Machine-learning estimates (not calculations):

crystal, method, remark, result
Fm-3m NdN(100) on Fm-3m NaBr(100), ML-r2SCAN+rVV10 with HSE06 band edges, 4f levels left out, VBO (NdN − NaBr) 3.3 eV
"SrS (100) (Fm-3m)/GaAs (110) (F-43m) junction, fit 2", ML-r2SCAN+rVV10 with HSE06 band edges, -, VBO (SrS − GaAs) -1.0 eV
Mg2V2O7 (010) (P-1)/InAs (100) (F-43m) junction, ML-r2SCAN+rVV10 with HSE06 band edges, -, VBO (Mg2V2O7 − InAs) -3.9 eV
VFeSb (110) (F-43m)/SrH2 (011) (Pnma) junction, ML-r2SCAN+rVV10 with HSE06 band edges, -, VBO (VFeSb − SrH2) 2.3 eV
"CeO2 (110) (Fm-3m)/SrTiO3 (100) (P4mm) junction, fit 3", ML-r2SCAN+rVV10 with HSE06 band edges, -, VBO (CeO2 − SrTiO3) -0.4 eV
MoSe2 (0001) (P63/mmc)/Y3Al5O12 (110) (Ia-3d) junction, ML-r2SCAN+rVV10 with HSE06 band edges, -, VBO (MoSe2 − Y3Al5O12) 1.5 eV
BaF2 (111) (Fm-3m)/NbBO4 (110) (I41/amd) junction, ML-r2SCAN+rVV10 with HSE06 band edges, -, VBO (BaF2 − NbBO4) -1.7 eV
Cu3TaTe4 (110) (P-43m)/CdF2 (111) (Fm-3m) junction, ML-r2SCAN+rVV10 with HSE06 band edges, -, VBO (Cu3TaTe4 − CdF2) 4.6 eV